Ca2ThRu2 (space group I4/mmm) by ML-DFT-r2SCAN => enthalpy of formation -0.1 eV/atom
Ba4SiAt4 (space group C2/m) by ML-r2SCAN+rVV10 => enthalpy of formation -1.4 eV/atom